Estimated by a model fitted to DFT

Cr (110) (Im3̄m) on Pd₇Se₂ (101̄) (P2₁/c) by surrogate r2SCAN+rVV10 -> work of separation (WoS) 3.81 J/m2